Predictions of a model fitted to DFT.

formula & symmetry & case & functional & remark & result \\
\hline
Ca$_6$TiZnO$_9$ & #119 & vacancy on the Zn sublattice (V$_{Zn}$), under the most favorable growth conditions for the defect & ML-r²SCAN with HSE06 band edges & further charges may be stable & formation energy with Fermi level in mid gap 0.7 eV \\
TbHg(110) with a hexagonal La(0001) overlayer & - & - & ML-r²SCAN+rVV10 & this method failed a lab check & work of separation 1.9 J/m² \\
Zn$_{0.8}$Si$_{0.2}$O$_{1.2}$/In$_2$AsP stack & - & - & ML-r²SCAN with hybrid band edges & a learned potential made the glass; this method failed a lab check & electron barrier 1.3 eV \\
a-IGZO (In:Zn:Ga = 35:34:31) & - & - & ML-r²SCAN+rVV10 & a learned potential made the glass & density 6.0 g/cm³ \\